{"compound": "h-BN monolayer on a TiTe₂ electrode", "method": "ML-r2SCAN+rVV10 with HSE06 band edges", "remark": "this method failed a lab check", "electron barrier [eV]": 3.83}